Machine-learning estimates for real and hypothetical materials (not calculations)

We ran ML-r2SCAN+rVV10 on C<sub>24</sub>H<sub>30</sub>Cu<sub>4</sub>O<sub>14</sub> (P-1) and found that its n-type DOS effective mass is 14.2 m_e.